compound & symmetry & system & functional & adsorption energy of H by HSE06+D4 [eV] \\
\hline
NbHf₂ & C2/m & (0 0 1) surface plane & an ML model of the study of adsorption in HSE06+D4 (starting from r2SCAN's structures) & -1.29 \\